Wherever a method is named below, the value is a machine-learned estimate of what it would give, not a calculation or measurement. Some random noise has been added.

System: the Zr_i defect trapped by the Sb4V complex in Ge; functional: surrogate HSE06; attachment energy (one extra neutral interstitial joining a neutral cluster, positive if bound): about 1.3 eV.
Entry for Cu at an interstitial site bound to a vacancy whose nearest neighbours include four B in germanium: surrogate HSE06 interstitial trapping energy (energy before capture minus energy after, neutral charge states throughout) = 2.41 eV.
This section concerns the Te-on-Si substitution at an interface site in the Zr2Cu/Si(001) stack (remark: an idealized interface), whose interfacial segregation energy in surrogate r2SCAN is -2.35 eV.
For substitutional Mg at the Y5Ge3/Si(111) interface (remark: an idealized interface), we find the surrogate r2SCAN segregation energy (minimum dopant energy over interface sites minus its energy within the semiconductor) to be -1.7 eV.
